Surrogate-model predictions

ML-estimated r²SCAN+rVV10 run on LaRh2(110)/IrO2(100) junction finished: work of interfacial separation = 4 J/m^2
ML-estimated r²SCAN+rVV10 run on P6/mmm ScB2(0001) on Pnma Ru2Si(100) finished: work of interfacial separation = 5.8 J/m^2